Output of a DFT surrogate:

ML-r2SCAN meta-GGA run on ZrAu9Cu2 in #123 finished: predicted bandgap energy = 0.00 eV
ML-r2SCAN with hybrid band edges run on interface between Si2Tb2O7 and GaN (remark: a learned potential made the glass; this method failed a lab check; 4f levels left out) finished: conduction band offset (Si2Tb2O7 relative to GaN) = 2.78 eV
ML-r2SCAN meta-GGA run on a-SiO2/(B,La)Ox/a-HfO2 (B:La = 50:50 in the interlayer) (remark: a learned potential made the glass; this method failed a lab check; the HfO2 is largely crystalline) finished: ΔVT = -0.466 V
ML-r2SCAN meta-GGA run on (10-10) TiReB surface in #189 finished: surface energy per unit area = 3.32 J m-2
ML-r2SCAN+rVV10 run on InSiTe3 (0001)/CaSe (100), lattice match 2 (remark: this method failed a lab check) finished: work of separation W_sep = 0.30 J m-2
ML-r2SCAN+rVV10 run on Na2SnN2S in #2 finished: effective hole mass = 1.53 m_0
ML-r2SCAN+rVV10 with HSE06 band edges run on Zn(0001) on TiO2(001) (anatase structure) finished: n-type barrier height = 0.09 eV
ML-r2SCAN with hybrid band edges run on interface between Si0.8Y0.2O1.9 and GaAs (remark: a learned potential made the glass; this method failed a lab check) finished: conduction band offset (Si0.8Y0.2O1.9 relative to GaAs) = 3.38 eV
ML-r2SCAN meta-GGA run on film of Pd5B2 on AlP (001) finished: interface energy E_int = 0.63 J m-2
ML-r2SCAN meta-GGA run on Co3Ru4 in #166 finished: shear modulus G = 129 GPa
ML-r2SCAN+D3 run on amorphous As22Si10Sb9Te53Se6 (remark: a learned potential made the glass) finished: predicted band gap excluding tail states = 1.14 eV
ML-r2SCAN meta-GGA run on BaCuSeF in #129 finished: effective hole mass = 1.08 m_0
ML-r2SCAN meta-GGA run on (11-21) KTlO2 surface in #194 finished: ionisation energy = 4.34 eV
ML-r2SCAN+rVV10 run on Sb2S in #12 finished: shear modulus G = 17.3 GPa
ML-DFT (PBEsol) run on Nb2Cr3B4 in #139 finished: resistivity ρ at 300 K = 29.3 micro-ohm cm
ML-HSE06 hybrid DFT run on Dy4Au2O9 in #60 (remark: 4f levels left out) finished: predicted bandgap energy = 3.70 eV